ML estimates for materials that may not exist.

When PdBi2/PbI2 monolayer is calculated with ML-r2SCAN+rVV10 with HSE06 band edges (remark: this method failed a lab check), the electron Schottky barrier is -0.31 eV. We ran ML-r2SCAN+rVV10 with HSE06 band edges on monolayer BiOCl on VSe2 (remark: this method failed a lab check) and found that its electron Schottky barrier is 0.55 eV. When HfSiS/SnS monolayer is calculated with ML-r2SCAN+rVV10 with HSE06 band edges (remark: this method failed a lab check), the electron Schottky barrier is 1.60 eV. When Mg (10-10)/HfSe2 monolayer is calculated with ML-r2SCAN+rVV10 with HSE06 band edges (remark: this method failed a lab check), the electron Schottky barrier is 0.16 eV. When monolayer PdSe2 on NiSi2(110) is calculated with ML-r2SCAN+rVV10 with HSE06 band edges (remark: this method failed a lab check), the electron Schottky barrier is 0.96 eV. When ZrC (100)/GaS monolayer is calculated with ML-r2SCAN+rVV10 with HSE06 band edges (remark: this method failed a lab check), the electron Schottky barrier is 0.35 eV. When Ta2Se/SnSe monolayer is calculated with ML-r2SCAN+rVV10 with HSE06 band edges (remark: this method failed a lab check), the electron Schottky barrier is 0.63 eV. We ran ML-r2SCAN+rVV10 with HSE06 band edges on monolayer ZrS3 on Pt3Sn(111) (remark: this method failed a lab check) and found that its electron Schottky barrier is 0.22 eV. When monolayer phosphorene on Re(0001) is calculated with ML-r2SCAN+rVV10 with HSE06 band edges (remark: this method failed a lab check), the electron Schottky barrier is 0.54 eV. When PtTe2/MoTe2 monolayer is calculated with ML-r2SCAN+rVV10 with HSE06 band edges (remark: this method failed a lab check), the electron Schottky barrier is 0.62 eV. We ran ML-r2SCAN+rVV10 with HSE06 band edges on NiSi2 (111)/WSi2N4 monolayer (remark: this method failed a lab check) and found that its electron Schottky barrier is 1.47 eV.